# Values estimated by a neural network for known or invented materials

We ran ML-r²SCAN on ZnMn2Ni (I4/mmm, No. 139) and found that its states at Fermi level is 0.459 per eV per atom.

We ran ML-r²SCAN on Li4Y3Hf6Pa3N11 (P-62m, No. 189) and found that its states at Fermi level with spin-orbit coupling is 0.341 per eV per atom.

When MnFe2Br8 (C2/m, No. 12) is calculated with ML-r2SCAN+rVV10, the minimum lattice thermal conductivity is 0.280 W/(m K).

We ran ML-r2SCAN and r2SCAN+rVV10 on Ba3Zr3Cu4Ag2Se12 (I222) and found that its electronic polarisability is 85 Å³ per formula unit.